Estimates, from a fitted model

Each compound, then its ML-estimated formation enthalpy [eV per atom]
SrFe2: 0.17
GaBr: -0.72
CoBr3: -0.59
AgCu2S2: -0.22
Sc2Ag3P: -0.62
Rb2LiLaCl6: -2.46
OsP0.9405I0.0095: -0.38
Ba4Hg2IrO8: -2.01
SrAl0.4Ni4.6: -0.16
BaSbN2: -0.37
ZnCH2: -0.01
Li3ZnGaGeP4: -0.54
Zn3BPd4Pt9: -0.29
Yb2Sn2S7 (space group Fd-3m): -1.26
Tb2Te3Ni7: -0.63
AlTmO3: -3.77